Machine-learning estimates for possibly hypothetical materials (not first-principles results):

In0.75Al0.25P0.9375Sb0.0625–GaAs0.5Sb0.5 heterointerface on a (001) GaP0.25Sb0.75 substrate
functional: ML-HSE06 + SOC
remark: this method failed a lab check
VBO (first layer − the second layer): -0.67 eV